Task: estimate the ML-r2SCAN result for monoclinic Ba$_2$Sr$_2$TeSeO$_{12}$ (space group Cc, #9).
Answer: direction-averaged phonon thermal conductivity of the isotopically pure crystal at room temperature from the Boltzmann transport equation with r2SCAN 1.18 W/m-K

Q: What does ML-HSE06 give for U4In7GaS16 (space group P4/nnc)?
A: The high-frequency dielectric constant ε$_∞$ is 7.42.

Q: What does ML-r2SCAN+rVV10 give for melt-quenched amorphous BaO-SnO$_2$-In$_2$O$_3$ (46.3 mol% SnO$_2$ and 5.3 mol% In$_2$O$_3$, balance BaO) (remark: a learned potential made the glass)?
A: The formation energy relative to the pure elements is -2.27 eV/atom.

Q: What does ML-r2SCAN give for orthorhombic MgB$_2$C (space group Cmmm, #65)?
A: The intrinsic resistivity at 300 K is 14.7 uOhm cm.

Q: What does ML-r2SCAN, quasi-harmonic to first order give for cubic BaYO₃ (space group Pm3̄m)?
A: The α$_V$/3 at room temperature (r2SCAN) is 12.6 ×10⁻⁶ K⁻¹.

Task: estimate the ML-r2SCAN result for SrRhBi2 (space group P4/nmm).
Answer: G 22.2 GPa

Task: estimate the ML model of the study of adsorption in HSE06 (starting from r2SCAN+rVV10's structures) result for the (110) surface of BiIn3Se2 (space group I4/mmm).
Answer: adsorption energy E$_{ads}$ of CO calculated with the HSE06 hybrid functional -0.04 eV

Q: What does ML-r2SCAN+rVV10 give for 1L TiS$_3$/Cu$_3$Au(111)?
A: The ideal work of separation (unrelaxed) is 1.04 J/m².

Task: estimate the ML-r2SCAN result for triclinic CrZr$_{15}$O$_7$N$_{17}$ (space group P1, #1).
Answer: ion-clamped dielectric constant (r²SCAN) 8.0

Task: estimate the ML-r2SCAN result for KNb3O6F3 (space group C2).
Answer: bulk modulus B 138 GPa

Q: What does ML-r2SCAN+rVV10 with HSE06 band edges give for Co(0001) on BiOCl(001)?
A: The Schottky barrier to the conduction band is -0.11 eV.

Task: estimate the ML-r2SCAN result for cubic Zn$_4$P$_6$N$_{12}$Se (space group I-43m, #217).
Answer: m$_e$* 0.68 m_0